Approximate values from a learned model for materials that may not exist (not first-principles results)

[ML-r2SCAN+rVV10] germanium-antimony-tellurium glass (15 at.% Ge, 30 at.% Sb and 55 at.% Te) (remark: a learned potential made the glass): gravimetric density = 5.77 g/cc
[ML-r2SCAN+rVV10] Ti6Nb2VCu4O21 (space group P-1), neutral O vacancy, O-rich: formation energy E_f = 4.59 eV
[ML-r2SCAN with hybrid band edges] Sc₀.₇B₀.₃O₀.₉₁N₀.₃₉ on monolayer tungsten diselenide (remark: a learned potential made the glass; this method failed a lab check): conduction band offset (Sc₀.₇B₀.₃O₀.₉₁N₀.₃₉ minus WSe₂) = 1.79 eV
[ML-r²SCAN] hafnium-cobalt-tellurium glass (36 at.% Hf, 7 at.% Co and 57 at.% Te) (remark: a learned potential made the glass): low-frequency dielectric constant = 19.6
[ML-GW (G0W0 from r2SCAN)] MnNi₂Ge₃O₉ (space group Pmn2₁, No. 31): predicted VBM–CBM gap = 2.55 eV
[ML-r²SCAN] InPd₃ (111) surface (space group Pm3̄m, No. 221): surface energy per unit area = 1.25 J m-2
[ML-r2SCAN+rVV10] Sn₁₂GeAs₃IrSe₁₀ (space group Pca2₁, No. 29): E_form = -0.34 eV per atom
[ML-r2SCAN+U] C₁₄H₉NOS (102̄) surface (space group P2₁, No. 4): surface energy per unit area = 0.05 J m-2
[ML-r²SCAN] glassy Ta₄B (remark: a learned potential made the glass): formation energy per atom (E_form) = -0.06 eV per atom
[ML-HSE06, on the structure from r2SCAN+D4] SbIF₂ (space group Pca2₁, No. 29): HSE06 electronic dielectric constant = 3.64
[ML-r2SCAN+rVV10] KAgThS3 (space group Cmcm), (010) surface, from the bulk band edges: ionization potential = 3.78 eV
[ML-r²SCAN] NiIr3Pd2PtRh2 (space group C2/m): ħω_p = 4.55 eV
[ML-r2SCAN+rVV10 with HSE06 band edges] hexagonal molybdenum ditelluride (0001) grown on cubic SrN₂O₆(100): valence-band edge of MoTe₂ above that of SrN₂O₆ = 4.56 eV
[ML-r²SCAN] Sr3Ge8 (space group Immm): ħω_p = 4.56 eV
[ML-r²SCAN] TaTi12NbAl10 (space group R-3): ħω_p = 1.77 eV
[an ML model of a dielectric-dependent hybrid+SOC] BaₓPb₁₋ₓTiO₃ (x = 0.5)/CaHfₓSn₁₋ₓO₃ (x = 0.25) heterojunction, (001) orientation, at the in-plane lattice constant of K₀.₅Na₀.₅NbO₃ (remark: this method failed a lab check): valence-band edge of Ba₀.₅Pb₀.₅TiO₃ above that of CaHf₀.₂₅Sn₀.₇₅O₃ = 1.66 eV
[ML-r²SCAN] HTa(AsO₄)₂ (space group I4/m, No. 87): hole effective mass = 4.0 mₑ
[ML-r²SCAN] Sr₂IrAu₃Si₄ (space group Pmma, No. 51): ħω_p = 4.35 eV
[ML-r2SCAN with HSE06 band edges] MgHgSe₂ (space group Pmn2₁, No. 31), Se vacancy (VSe), growth conditions giving the lowest defect formation energy (remark: further charges may be stable): E_form (EF at midgap) = 1.27 eV
[ML-r²SCAN] Na₂MgInF₇ (space group Pnma, No. 62), at a temperature of 300 K: lattice contribution to thermal conductivity in the isotopically pure limit = 1.39 W/mK
[ML-r2SCAN+U+rVV10] ZnNiGeO₄ (space group Cmcm, No. 63): bulk modulus B0 = 170 GPa
[ML-rev-vdW-DF2] Sr₈Ca₄Te₉ (space group R3̄m, No. 166): E_form = -1.51 eV per atom
[ML-r²SCAN] Ca₂Ga₇Ge (102) surface (space group P4̄m2, No. 115): electron work function = 3.92 eV
[ML-r²SCAN] Y2PtCu (space group P21/m): ħω_p = 3.95 eV